# Learned estimates of DFT results (not first-principles results)

## YNiSn (001) in P4/nmm, tetragonal
ML-r²SCAN results
specific surface energy: 0.88 J m-2

## Fe₆Ta₄O₁₉ in P3̄1m, trigonal, carbon on the oxygen site
ML-r²SCAN with HSE06 band edges results
remark: further charges may be stable
(0/+) level relative to the valence band maximum: 2.47 eV

## amorphous silicon aluminum oxynitride (Si₀.₇₂Al₀.₂₈O₀.₅₀₇N₀.₉₀₂)
ML-r²SCAN with HSE06's shift results
remark: a learned potential made the glass; this method failed a lab check
estimated Tauc bandgap E_g: 4.95 eV

## I-42d AgAlS2(103) on C2/m Ca3V2O8(11-2)
ML-r²SCAN+rVV10 with HSE06 band edges results
VBO (AgAlS₂ relative to Ca₃V₂O₈): 2.35 eV

## amorphous Si35W31P22Ge12 oxide
ML-r²SCAN+rVV10 results
remark: a learned potential made the glass
ΔE_f: -2.37 eV atom⁻¹

## NaScO₂ in R3̄m, rhombohedral
ML-r²SCAN+U results
K_0: 114 GPa

## cubic LaZn(110)/trigonal Er₂O₂Se(0001) interface
ML-r²SCAN+rVV10 results
remark: this method failed a lab check
work of interfacial separation: 1.13 J m-2

## Fm-3m PbF2(110) on Pm-3m Ca3SnO(110)
ML-r²SCAN+rVV10 with HSE06 band edges results
VBO (PbF₂ relative to Ca₃SnO): -4.63 eV

## junction between In₀.₁₂₅Al₀.₁₂₅Ga₀.₇₅As and GaAsP (37.5% P), coherently strained to (001)-oriented GaP
ML-HSE06 with spin–orbit coupling results
remark: this method failed a lab check
VBO (In₀.₁₂₅Al₀.₁₂₅Ga₀.₇₅As relative to GaAs₀.₆₂₅P₀.₃₇₅): 0.22 eV

## Cs2Tl2In4Ga3Sb17As2 in P-1
ML-r²SCAN+rVV10 results
lattice contribution to the thermal conductivity at 300 K (directional average, single isotope per element, r2SCAN + BTE): 0.75 W/mK

## amorphous Ni85B15 oxynitride with 25% N
ML-r²SCAN+rVV10 results
remark: a learned potential made the glass
Young's modulus E: 98 GPa

## BaPd2Sb2 in P4/nmm, (103) surface
ML-BEEF-vdW, on RPBE's structures results
BEEF-vdW-computed energy of adsorption for CO: -0.87 eV